Estimated by a model fitted to DFT

At the ML-predicted r2SCAN+rVV10 level, the tetragonal ditungsten boride (211)/bcc sodium(100) interface shows an ideal work of separation (W_sep) of 1.41 J m⁻². According to ML-predicted r2SCAN+rVV10, the anti-ThCr2Si2-type Gd2BiO2(001)/α-Pt2Si(112) interface has an ideal work of separation (W_sep) of 2.88 J m⁻². At the ML-predicted r2SCAN+rVV10 level, Fm-3m CoSi2(110) on Fd-3m TiW(111) [bcc (111)] shows an ideal work of separation (W_sep) of 4.57 J m⁻². According to ML-predicted r2SCAN+rVV10, I-4 Zr3Te(110) on R-3 CaSnO3(10-14) (remark: this method failed a lab check: work of separation) has an ideal work of separation (W_sep) of 2.85 J m⁻². According to ML-predicted r2SCAN+rVV10, the cubic TaIr3(100)/cubic rubidium fluoride (100) interface (remark: this method failed a lab check: work of separation) has an ideal work of separation (W_sep) of 1.05 J m⁻². At the ML-predicted r2SCAN+rVV10 level, the kagome CoSn(0001)/tetragonal chromium dioxide (101) interface shows an ideal work of separation (W_sep) of 2.33 J m⁻². At the ML-predicted r2SCAN+rVV10 level, the tetragonal cadmium tin arsenide (100)/tetragonal AlInAs2(001) [zincblende (100)] interface shows an ideal work of separation (W_sep) of 0.56 J m⁻². At the ML-predicted r2SCAN+rVV10 level, the tetragonal niobium phosphide (101)/orthorhombic barium zinc fluoride (010) interface (remark: this method failed a lab check: work of separation) shows an ideal work of separation (W_sep) of 0.69 J m⁻². At the ML-predicted r2SCAN+rVV10 level, Pm-3m YbHg(100) on Fm-3m Cu(100) shows an ideal work of separation (W_sep) of 2.65 J m⁻². According to ML-predicted r2SCAN+rVV10, the bcc molybdenum(111)/trigonal Ag2BaS2(0001) interface (remark: this method failed a lab check: work of separation) has an ideal work of separation (W_sep) of 2.6 J m⁻². At the ML-predicted r2SCAN+rVV10 level, the cubic Cu3Au(100)/A15 Nb3Te(100) interface shows an ideal work of separation (W_sep) of 3.23 J m⁻². According to ML-predicted r2SCAN+rVV10, P63/mmc BN(0001) on F-43m GaP(111)B has an ideal work of separation (W_sep) of 0.35 J m⁻². According to ML-predicted r2SCAN+rVV10, the cubic MgPd(100)/B2 TiRe(110) interface has an ideal work of separation (W_sep) of 3.89 J m⁻². According to ML-predicted r2SCAN+rVV10, the hexagonal rhenium(10-11)/bcc molybdenum(110) interface has an ideal work of separation (W_sep) of 5.91 J m⁻². At the ML-predicted r2SCAN+rVV10 level, Cmcm YGe(001) on Fd-3m ZrMo2(110) shows an ideal work of separation (W_sep) of 2.87 J m⁻². At the ML-predicted r2SCAN+rVV10 level, the bcc molybdenum(111)/trigonal Ti3O(0001) interface shows an ideal work of separation (W_sep) of 4.67 J m⁻². According to ML-predicted r2SCAN+rVV10, P63/mmc NiSb(10-11) on Fm-3m InTe(100) has an ideal work of separation (W_sep) of 1.49 J m⁻². At the ML-predicted r2SCAN+rVV10 level, the tetragonal PaAs2(001)/tetragonal MnPd(001) interface shows an ideal work of separation (W_sep) of 3.55 J m⁻². At the ML-predicted r2SCAN+rVV10 level, the tetragonal dinickel boride (211)/fcc cobalt(100) interface shows an ideal work of separation (W_sep) of 4.25 J m⁻². According to ML-predicted r2SCAN+rVV10, the hexagonal PtSn(10-11)/CsCl-type thorium monotelluride (110) interface has an ideal work of separation (W_sep) of 2.58 J m⁻². According to ML-predicted r2SCAN+rVV10, the rhombohedral copper gallium oxide (01-12)/cubic Ca3SnO(110) interface has an ideal work of separation (W_sep) of 1.09 J m⁻². At the ML-predicted r2SCAN+rVV10 level, Pnma BaBr2(001) on Pbcm TlF(100) shows an ideal work of separation (W_sep) of 0.27 J m⁻². At the ML-predicted r2SCAN+rVV10 level, the cubic scandium antimonide (100)/orthorhombic K2PtS2(011) interface (remark: this method failed a lab check: work of separation) shows an ideal work of separation (W_sep) of 0.35 J m⁻². At the ML-predicted r2SCAN+rVV10 level, the hexagonal YCu5(10-10)/marcasite-type osmium diantimonide (010) interface (remark: this method failed a lab check: work of separation) shows an ideal work of separation (W_sep) of 2.06 J m⁻². According to ML-predicted r2SCAN+rVV10, the orthorhombic ZrPtGe(001)/cubic PtAl(111) interface has an ideal work of separation (W_sep) of 3.77 J m⁻². According to ML-predicted r2SCAN+rVV10, the rhombohedral PdCoO2(01-12)/cubic gallium nitride (111)A interface (remark: this method failed a lab check: work of separation) has an ideal work of separation (W_sep) of 2.18 J m⁻². At the ML-predicted r2SCAN+rVV10 level, P6/mmm HfB2(10-11) on P63/mmc MoTe2(0001) (remark: this method failed a lab check: work of separation) shows an ideal work of separation (W_sep) of 0.73 J m⁻². According to ML-predicted r2SCAN+rVV10, I4/mcm Ta2Si(101) on P63/mmc Sr(10-11) has an ideal work of separation (W_sep) of 1.85 J m⁻². According to ML-predicted r2SCAN+rVV10, the potassium(110)–tantalum hemicarbide (0001) interface (remark: this method has passed no lab check, and failed one on pairs that react) has a separation work of 1.01 J m⁻². At the ML-predicted r2SCAN+rVV10 level, the D022 NbGa3(101)/orthorhombic CaTi2O4(001) interface shows an ideal work of separation (W_sep) of 1.48 J m⁻². According to ML-predicted r2SCAN+rVV10, the rhodium(001)–hafnium carbide (001) interface (remark: this method has passed no lab check, and failed one on pairs that react) has a separation work of 3.87 J m⁻². At the ML-predicted r2SCAN+rVV10 level, the D0a TaNi3(001)/β-Mg2V2O7(010) interface (remark: this method failed a lab check: work of separation) shows an ideal work of separation (W_sep) of 1.35 J m⁻².